Machine-learning estimates (not first-principles results):

We ran ML-r²SCAN with HSE06 band edges on the point defect Va$_\text{S}$ in Na$_{3}$AlS$_{3}$ (sodium aluminum sulfide) in #62 (under the most favorable growth conditions for the defect) (remark: further charges may be stable) and found that its midgap formation energy is 1.2 eV.